ML estimates for materials that may not exist (not calculations).

## BaCaLaAl (P4/mmm)
ML-r2SCAN results
interband ε2 (1 eV): 32.1

## Rh7Er4Sb6 (Im-3m)
ML-r2SCAN results
interband ε2 (1 eV): 27.2

## PdSi2Fe4 (P2/m)
ML-r2SCAN results
interband ε2 (1 eV): 34.2

## Zn2Pt9Rh (P4/mmm)
ML-r2SCAN results
interband ε2 (1 eV): 68

## Sn3Ga8In9Lu3Dy9 (C2/m)
ML-r2SCAN results
interband ε2 (1 eV): 39.0

## In3Ag2Y2 (C2/m)
ML-r2SCAN results
interband ε2 (1 eV): 38.9

## Zn3PtRh2Sc3 (P-62m)
ML-r2SCAN results
interband ε2 (1 eV): 42.7

## VZr4Hf3N8 (R-3m)
ML-r2SCAN results
interband ε2 (1 eV): 39.9

## Al3ScMg3Si2B8 (P6/mmm)
ML-r2SCAN results
interband ε2 (1 eV): 19.6

## Sn4Zn3PtSr2 (P-4m2)
ML-r2SCAN results
interband ε2 (1 eV): 22.1

## AlPdMgSi2 (I-4m2)
ML-r2SCAN results
interband ε2 (1 eV): 15.6

## AgAs4 (P21/c)
ML-r2SCAN results
interband ε2 (1 eV): 9.5

## InZr3S (Cmcm)
ML-r2SCAN results
interband ε2 (1 eV): 28.0

## BiNi2Mg (Cmcm)
ML-r2SCAN+rVV10 results
interband ε2 (1 eV): 33.0

## AlZnCuCo (P4mm)
ML-r2SCAN results
interband ε2 (1 eV): 28.1

## Sn4MgNi (Fmmm)
ML-r2SCAN results
interband ε2 (1 eV): 53.8